A fitted model's guesses (not first-principles results):

[ML-r2SCAN] Li5Ta3Hg3BrO15 in P-4n2, at 300 kelvin: median group velocity vg of the heat carriers = 2.2 km/s
[ML-r2SCAN] Ag3Fe2 in R-3m: volume-specific absorption cross-section σ_abs/V of a small sphere in H₂O (400–700 nm) = 21 μm²/μm³
[ML-r2SCAN] Sc2GeO5 in C2/c: mean LO phonon frequency ωLO = 79 meV
[ML-r2SCAN+U and PBEsol+U] V3As2O9 in P4bm: strongest IR peak position = 614 1/cm